Machine-learned estimates follow: all values approximate what the named method would give, and none is a calculation or measurement. Some random noise has been added.

[ML-estimated DFT-HSE06] The binding energy of the complex (isolated defects minus complex) for neutral defects for an Ag–F defect pair (Ag_{Ge}–F_{Ge}) in Ge is 1.8 eV.
[ML-estimated DFT-HSE06] The binding energy (energy released on pairing) for neutral pair from neutral constituents for the phosphorus-indium pair (PSi–InGe) in zinc-blende Si0.5Ge0.5 (alloy in an ordered configuration) is 2.19 eV.
We consider the Hf_Si-Tiᵢ associate in diamond cubic elemental silicon (#227), for which the ML-estimated DFT-HSE06 E_bind for neutral pair from neutral constituents (energy released on pairing) is 1.49 eV.
With exchange and correlation described by ML-estimated DFT-HSE06, the binding energy (positive if they attract) (between neutral defects) for the (Li(Si)–Zn(i)) defect complex in zinc blende Si0.5Ge0.5 (F-43m, cubic, chemically ordered alloy) is 3.8 eV.
Within ML-estimated DFT-HSE06, the trap binding energy (last interstitial only, all species neutral, positive if trapped) for the F_i defect trapped by a monovacancy with four Se substituted in its first shell in diamond-cubic Ge (Fd-3m) comes to 1.4 eV.
In ML-estimated DFT-HSE06, the cluster binding energy (isolated neutral vacancy and dopants minus the neutral cluster) associated with a vacancy whose nearest neighbours include one Bi and two Ga in diamond cubic Si is about 4.7 eV.
For Pt on Ge's site next to Ta on Ge's site in zinc-blende SiGe (F-43m, an ordered alloy), ML-estimated DFT-HSE06 gives the binding energy (neutral pair from neutral constituents, positive means attraction) as 1.7 eV.
Applied to Se on Ge's site next to Sn on Ge's site in diamond-cubic Ge (Fd-3m), ML-estimated DFT-HSE06 gives the E_b (neutral pair from neutral constituents, positive if bound) as about 0.4 eV.
